Approximate values from a learned model for known or invented materials (not calculations).

## tetragonal Ti-Ag-In compound TiAg3In12 [P4/mmm]
ML-r2SCAN meta-GGA results
estimated E_g: 0.00 eV

## monoclinic ordered Ta0.75Nb0.25VO4 [P21/c]
ML-r²SCAN+U results
m_h*: 8.6 m₀

## triclinic C18H13AuFP [P-1]
ML-r²SCAN+rVV10 results
estimated E_g: 3.29 eV

## triclinic CuPtO4·H2O [P-1]
ML-r2SCAN meta-GGA results
bulk modulus B: 92 GPa

## K2Nb3SbO11 [R-3c]
ML-r2SCAN meta-GGA results
static dielectric constant: 43.5

## amorphous 78.8ZnO-13.9In2O3-7.3Ga2O3 (mol%)
ML-r²SCAN+rVV10 results
remark: a learned potential made the glass
volumetric mass density: 5.89 g/cm3

## Fe(110) deposited on Sn-terminated SrSnO3(010)
ML-r²SCAN+rVV10 results
remark: this method failed a lab check
interfacial cleavage energy: 2.49 J/m²

## Ca(001) deposited on KMgF3(110)
ML-r²SCAN+rVV10 with HSE06 band edges results
n-type Schottky barrier: 1.79 eV

## Ta2C(0001)/Cu3NbS4(110)
ML-r²SCAN+rVV10 with HSE06 band edges results
remark: this method failed a lab check
n-type Schottky barrier: 0.79 eV

## tetragonal ordered SrMg4.8Zn3.2Ag4 [I4/mmm], (104) surface plane
ML-r2SCAN meta-GGA results
E_ad of C using r²SCAN: 3.06 eV

## monoclinic BCr3Si5 [C2], (13-1) surface plane
ML-r2SCAN meta-GGA results
work function: 4.53 eV

## bilayer CrPSe3
ML-r²SCAN+rVV10 results
remark: this method failed a lab check
reversible work of separation per unit interface area: 0.287 J/m²